## AlP(110)–LaS interface
ML-r2SCAN with HSE06 band edges results
remark: this method failed a lab check
electron barrier height: 0.76 eV

## MgCdS₂ (#156), neutral vacant S site, S-rich
ML-r²SCAN results
formation energy: 3.14 eV

## RaSnO₃ (#221), interstitial Ra diffusion, ion charge: 2, path: the easiest
ML-r2SCAN on a learned potential's paths results
migration barrier: 0.65 eV

## Ti₅C₄H (#87)
ML-r²SCAN results
B_0: 226 GPa

## Hf₂IrNi₆ (#12)
ML-r²SCAN results
plasma frequency ω_p: 3.12 eV

## Li₃Al(BO₃)₂ (#2)
ML-r2SCAN, quasi-harmonic to first order results
average linear CTE at room temperature (r2SCAN): 11.6 10⁻⁶/K

## PbMn₄S₈ (#166), (022̄1) surface plane
ML-r²SCAN results
electron work function: 5.29 eV

## MgPt₉Zn₂ (#123)
ML-r²SCAN results
enthalpy of formation: -0.45 eV/atom

## Hf₂Zr₆Ti₈Nb₃Ir₁₃ (#146)
ML-r²SCAN results
plasma frequency ω_p: 2.74 eV

## La₅Np₂O₁₂ (#12), (100) surface plane
ML-BEEF-vdW, on RPBE's structures results
H adsorption energy (BEEF-vdW): -0.30 eV

## InAsSe₃ (#12)
ML-r²SCAN results
remark: without LO-TO splitting
maximum zone-center phonon frequency (no LO-TO splitting): 267 cm-1

## R-3m Ti8C5(0001) on R-3m PtCoO2(0001)
ML-r2SCAN+rVV10 results
remark: this method failed a lab check
separation work: 6.96 J m⁻²

## Hf₃ZrO₈ (#2), interstitial F
an ML model of the study of a defect (r2SCAN, against HSE06's band edges) results
remark: further charges may be stable
defect formation energy (DFE) with E_F at the center of the band gap, under defect-favoring growth conditions: 1.01 eV

## Ni(110)/InGaAs₂(100) [zincblende (110)] interface
ML-r2SCAN+rVV10 results
remark: this method failed a lab check
separation work: 2.81 J m⁻²

## Ta₃SbO₁₀ (#85)
ML-r²SCAN results
ε_inf: 4.67

## Mo₃AlC₂ MAX phase, (Al_Mo + Mo_Al) defect complex, charge: 0
ML-r²SCAN results
site-exchange energy for two neighboring atoms: 1.59 eV

## Ca₃Mg₈CdO₁₂ (#1)
ML-r2SCAN+rVV10 results
remark: without LO-TO splitting
maximum zone-center phonon frequency (no LO-TO splitting): 612 cm-1

## Mg₂Au₆Ga (#136), (100) surface plane
ML-RPBE results
H adsorption energy (RPBE): 0.22 eV

## YZr2VO8 (I-4)
ML-HSE06 results
ε_inf: 4.72

## Nb₂CS₂/ML MoTe₂ junction
ML-r2SCAN+rVV10 with HSE06 band edges results
remark: this method failed a lab check
electron barrier height: 1.39 eV

## Cd₂RuAuSeCl₁₁ (#4)
ML-r2SCAN+rVV10 results
electron band mass: 7.7 m_0

## AgSn2F5 (P3)
ML-r²SCAN results
enthalpy of formation: -2.15 eV/atom

## FeIrZn (#194), (202̄1) surface plane
ML-r²SCAN results
electron work function: 4.63 eV

## TlInS₂(0001)/RbDyO₂(0001) junction, lattice match 2
ML-r2SCAN+rVV10 with HSE06 band edges results
remark: 4f levels left out
valence band discontinuity ΔE_v (positive if higher in TlInS₂): 1.60 eV

## Sr₄Ga₄Sn₃Pt (#129)
ML-r²SCAN results
modulus of elasticity in shear: 23.8 GPa

## Ge(111)–PtGe interface
ML-r²SCAN results
interface energy: 0.65 J m⁻²

## BeAl₄S₇ (#12)
ML-r²SCAN results
enthalpy of formation: -1.12 eV/atom

## Ni₃C(112̄3)/MgCl₂(0001) contact
ML-r2SCAN+rVV10 with HSE06 band edges results
remark: this method failed a lab check
electron barrier height: 1.98 eV

## MgBr₂(0001)/TlInSe₂(100) junction, lattice match 2
ML-r2SCAN+rVV10 with HSE06 band edges results
valence band discontinuity ΔE_v (positive if higher in MgBr₂): -2.26 eV

## RuGe (#198), vanadium atom occupying a Ge lattice site, in the growth that favours it most
ML-r2SCAN with HSE06 band edges results
remark: further charges may be stable
energy of defect formation with the Fermi level at the gap centre: 1.42 eV

## SiO₂/HfO₂ (amorphous, oxide dipole layer with V/Nb = 75/25)
ML-r²SCAN results
remark: a learned potential made the glass; this method failed a lab check; the HfO2 is largely crystalline
threshold voltage shift: -0.245 V

## KAlSe₂ (#140), at 300 K
ML-r²SCAN results
isotopically pure κ_ph: 3.08 W/(m K)